CaTaIn9Rh2 (P-1); ML-r2SCAN; interband contribution to ε<sub>2</sub> at 1.5 eV 33.6
tetragonal Ag<sub>3</sub>CrO<sub>6</sub> (P4/mbm); ML-r2SCAN; DOS at the Fermi level 0.265 per eV per atom
orthorhombic GeRuTe (Pmn2<sub>1</sub>); ML-HSE06; estimated band-gap energy (incl. SOC) 0.85 eV
monoclinic CsGeRbS<sub>3</sub> (C2/m); ML-r2SCAN+rVV10 shifted to the HSE06 gap; threshold energy for direct absorption of 1 per micrometer 3.72 eV